A fitted model's guesses for materials that may not exist:

1. Ni deposited on 6H-SiC(0001): ML-r²SCAN with HSE06 band edges (remark: this method failed a lab check) φBn 1.44 eV
2. Rh2Sn deposited on CdSe(0001): ML-r²SCAN with HSE06 band edges (remark: this method failed a lab check) φBn -0.04 eV
3. Zr2Ga deposited on ZnO(0001): ML-r²SCAN with HSE06 band edges (remark: this method failed a lab check) φBn -0.45 eV
4. Ni5Ga3 deposited on N-terminated diamond(001): ML-r²SCAN with HSE06 band edges (remark: this method failed a lab check) φBn 3.23 eV